Estimates for ideal, clean interfaces

Formula	Theory	Remark	Work of separation [J/m²]
Fm-3m Rb2TeCl6(100) on Fm-3m PrN(100)	ML-estimated r2SCAN+rVV10	-	0.29
Cd(0001) on Mo-ended Mo3Si(110) (A15 structure)	ML-estimated r2SCAN+rVV10	this method has passed no lab check, and failed one on pairs that react	2.7
Pm-3m VRh3(100) on P-4m2 Si3Ge(110) [diamond structure (100)]	ML-estimated r2SCAN+rVV10	this method failed a lab check: work of separation	4.6
hcp Os(0001) grown on zinc-blende BeTe(111)B	ML-estimated r2SCAN+rVV10	this method failed a lab check: work of separation	1.69
orthorhombic Ru₂Si(010) grown on rhombohedral Ti₂O₃(011̄2)	ML-estimated r2SCAN+rVV10	-	2.84
hexagonal Co(0001) grown on tetragonal CuGaS₂(110)	ML-estimated r2SCAN+rVV10	this method failed a lab check: work of separation	1.84
orthorhombic FeB(110) grown on bcc Nb(110)	ML-estimated r2SCAN+rVV10	-	4.1
Co(0001)/TiSi-ended Ti₅Si₃(101̄1) interface	ML-estimated r2SCAN+rVV10	this method has passed no lab check, and failed one on pairs that react	3.75
Fm-3m LaH2(110) on P4/mmm MnPt(110)	ML-estimated r2SCAN+rVV10	-	2.15
Pm-3m NdCd(111) on P-3m1 AgScSe2(10-12)	ML-estimated r2SCAN+rVV10	this method failed a lab check: work of separation	1.65
P-3m1 Ti2O(10-10) on P-6m2 NbN(10-10)	ML-estimated r2SCAN+rVV10	-	4.48
cubic CsPbBr₃(100) grown on cubic ZnGa₂O₄(100)	ML-estimated r2SCAN+rVV10	-	1.09
orthorhombic PtGe₂(110) grown on tetragonal GeO₂(110)	ML-estimated r2SCAN+rVV10	this method failed a lab check: work of separation	0.85
Fm-3m Al(100) on Fm-3m Ca(110)	ML-estimated r2SCAN+rVV10	-	1.45
orthorhombic SrZrO₃(001) grown on orthorhombic LaYO₃(001)	ML-estimated r2SCAN+rVV10	-	2.7
orthorhombic Ni₂Ge(001) grown on cubic Lu₂O₃(110)	ML-estimated r2SCAN+rVV10	this method failed a lab check: work of separation	2.12